Surrogate-model predictions for real and hypothetical materials (not calculations):

CrDyMoO6 in P-31c / ML-r2SCAN+U shifted to the HSE06 gap / RI at 589 nm (along c): 2.37
O16RuZn15 in P1 / ML-r2SCAN / unsigned degree of spin polarisation at E_F: 41.4 %
Pb2S4Si in P21/c / ML-r2SCAN+rVV10 / Θ_D from the first moment of the phonon DOS: 389 K
Co5La12Sn in Immm / ML-r2SCAN / total magnetic moment per atom: 0.001 μB/atom
Fr2O16S3U2 in P-421m / ML-r2SCAN + SOC / r²SCAN bandgap including SOC: 2.24 eV
Bi12O20Sn in I23, Co interstitial defect (Co_i) / ML-r2SCAN, against HSE06's band edges / min(E_T − E_V, E_C − E_T) for the deepest defect level: 1.55 eV
Pt5Rh5Ru2 in C2/m / ML-r2SCAN / atomization energy per atom with SOC: 5.38 eV/atom
Zn(H2PO2)2 in Pmma / ML-r2SCAN+rVV10 and r2SCAN / average ħω_LO: 50.0 meV